Estimates, from a fitted model

For each compound: ML-estimated formation energy [eV/atom]; ML-estimated coefficient of thermal conductivity [W/mK]; ML-estimated modulus of compression [gigapascals]
Cu8Ge7Sb6Te21 -0.15, 1.12, 39
AlHS2 -0.90, 6.8, 28
BaLi4Br2O2 -2.25, 1.55, 40
orthorhombic CeAl3Ni (No. 62) -0.60, 11.0, 90
CuIr6S13 -0.44, 7.9, 130
Rb3NdPbBr8 -1.82, 0.286, 15
GaBrO -1.71, 4.62, 29
V2.5Fe2.5Ge -0.28, 8.0, 190
Y3S4 -2.36, 3.90, 90
NiGeO3 -1.72, 9.7, 200
LaCa3 -0.01, 24.2, 20
Fe3Rh -0.08, 42.4, 160
K2LaAgCl6 -2.14, 0.498, 23
Na2SCl4 -1.28, 0.92, 15
tetragonal Pb3Co (No. 136) 0.08, 6.8, 58
Pnma LiMgF3 -3.63, 5.9, 80